Surrogate-model predictions

Within surrogate r2SCAN+rVV10, R-3m GeSb2Te4(0001) on Pmn21 AgCu2PS4(010) is found to have a separation work of 0.3 J m⁻².
cubic PbS(100) with a cubic Ge(100) overlayer was studied in surrogate r2SCAN+rVV10, where its separation work equals 0.9 J m⁻².
tetragonal Mo2B(211) with a cubic FeCo(110) overlayer was studied in surrogate r2SCAN+rVV10, where its separation work equals 5.1 J m⁻².
Within surrogate r2SCAN+rVV10, cubic LaSn3(110) with a D03 LaMg3(100) overlayer is found to have a separation work of 1.9 J m⁻².